Note: every value here is a machine-learned estimate of the named method's result; none was calculated or measured. Some random noise has been added.

Entry for palladium on the germanium site adjacent to sodium in an interstitial position in zinc-blende SiGe (ordered alloy phase): estimated HSE06 binding energy (positive if they attract) (between neutral defects) = 1.75 eV.
The estimated HSE06 data give the binding energy (positive if they attract) (between neutral defects) for a vacancy of In next to interstitial B in zinc-blende InP (F-43m) as 4.6 eV.
The Eb for neutral pair from neutral constituents (positive = bound) that estimated HSE06 assigns to an As substitutional on N neighboring a Si substitutional on Ga in alpha-gallium nitride is 0.5 eV.
In the case of Cl on As's site next to Cl on As's site in cubic BAs (F-43m), the association energy (> 0 is attractive) for neutral pair from neutral constituents from estimated HSE06 is about 0.6 eV.
The estimated HSE06 value of the binding energy (positive if they attract) (between neutral defects) for a cadmium–phosphorus defect pair (Cd_Ge–P_Ge) in Ge is 1.82 eV.
According to estimated r²SCAN, the interface segregation energy for the Zn-on-Ge substitution where Bi meets Ge(111) (remark: an idealized interface) equals -0.5 eV.
Our estimated r²SCAN estimate of the dopant segregation energy (positive if the dopant prefers the semiconductor interior to every interface site) for Al at an interstitial site at the interface between Cd and Si(110) (remark: an idealized interface) is -2.69 eV.
Based on estimated HSE06, the trapping energy (energy released when the neutral cluster binds one more neutral interstitial) for a monovacancy with one Se substituted in its first shell in diamond cubic silicon (Fd3̄m) with an interstitial Cr atom attached is estimated at about 2.7 eV.
